These calculated values have been blurred a little, so none is exact

With approximate HSE, we obtain for diffusion of interstitial Ag in HfO₂ (Pca2₁, no. 29) (polar orthorhombic, singly positive) a migration barrier (along [0 0 1]) of 0.98 eV.

With approximate HSE, we obtain for the B_Ga–Liᵢ pair in zinc-blende GaAs a binding energy (positive if they attract) (between neutral defects) of -0.05 eV.

With approximate HSE, we obtain for the Hf_Si–Si_N pair in β-Si₃N₄ (P6₃/m, no. 176) (remark: some electrons of Hf_Si–Si_N(-3) may be the host's own; some electrons of Hf_Si(-2) may be the host's own) a binding energy (positive if they attract) (Fermi level at the conduction band's bottom) of -0.24 eV.

With approximate HSE, we obtain for a vacancy of O next to a vacancy of Si in ZrSiO4 (I41/amd) (remark: v_O–v_Si can rearrange into a lower defect) a transition level above valence band (-2/-3) of 5.51 eV.

With approximate HSE, we obtain for the B_C–Hᵢ pair in 4H-SiC a binding energy (positive if they attract) (B_C(-1) + H_i(+1) → B_C–H_i(0)) of 1.97 eV.

Calculations on the Zr_Y–V_O pair in cubic Y₂O₃ (Ia-3, no. 206) with approximate HSE yield a transition level below conduction band (+2/+1) of 2.1 eV.

With approximate HSE, we obtain for the Au_Si–Crᵢ pair in Si-I a binding energy (positive if they attract) (between neutral defects) of 1.36 eV.

Calculations on Al on Hf's site next to interstitial H in HfZrO4 (Pc) (an ordered alloy) with approximate HSE yield a transition level above valence band (0/-2) of 4.22 eV.

Calculations on Ge on C's site next to interstitial H in C (Fd-3m) with approximate HSE yield a binding energy (positive if they attract) (Ge_C(0) + H_i(-1) → Ge_C–H_i(-1)) of -0.16 eV.

With approximate HSE, we obtain for the F_O–V_O pair in monoclinic ZrO₂ a binding energy (positive if they attract) (F_O(0) + v_O(-1) → F_O–v_O(-1)) of 0.48 eV.

With approximate HSE, we obtain for Y on Al's site next to Zr on Al's site in wurtzite AlN (P63mc) a binding energy (positive if they attract) (Y_Al(0) + Zr_Al(-1) → Y_Al–Zr_Al(-1)) of 0.12 eV.

Calculations on N on O's site next to a vacancy of Al in alpha-Al2O3 (R-3c) with approximate HSE (remark: N_O–v_Al(-4) may not be converged; N_O–v_Al can rearrange into a lower defect; v_Al can rearrange into a lower defect) yield a binding energy (positive if they attract) (N_O(-1) + v_Al(-3) → N_O–v_Al(-4)) of -1.34 eV.